# Values estimated by a neural network for materials that may not exist (not simulated directly)

## TlLaFeCl6 (I4/m)
ML-r2SCAN+U+rVV10 results
predicted Eg: 3.28 eV